Li2AlH2NF4 (space group P212121, No. 19) | ML-HSE06 hybrid DFT | ε_∞ 2.00
amorphous Al75Hf19La6 oxide | ML-r2SCAN with HSE06's shift (remark: a learned potential made the glass; this method failed a lab check) | estimated Tauc optical gap 6.07 eV
Ti2AuIn (space group P4/mmm, No. 123) | ML-r2SCAN, from the Fermi surface | ⟨ω_p⟩ 4.08 eV
K3TaFe10Ni2O20 (space group P31m) | ML-r2SCAN+U | effective mass of holes 7.0 mₑ
Hg2Sn (space group I4/mmm, No. 139) | ML-r2SCAN meta-GGA | modulus of rigidity (G) 6.7 GPa
Tl (0001)/1L-WS2 contact | ML-r2SCAN+rVV10 with HSE06 band edges (remark: this method failed a lab check) | electron barrier height 0.28 eV
monolayer phosphorene on Fe(110) | ML-r2SCAN+rVV10 with HSE06 band edges (remark: this method failed a lab check) | electron barrier height 0.60 eV
SnV2CS2 (space group P2/c) | ML-r2SCAN+rVV10 | ω_p 3.01 eV